Estimated by a model fitted to DFT

When the nearest-neighbour pair of Lu occupying one Hf site and Li at a site normally held by Hf in monoclinic HfO2 is calculated with estimated HSE06, the charge-neutral pair binding energy is 1.09 eV.